Estimates for ideal, clean interfaces

Crystal & Theory & Work of separation [J/m²] \\
\hline
F-43m ZnTe(111)A on Fm-3m Mg2Ge(111) & estimated r2SCAN+rVV10 & 0.89 \\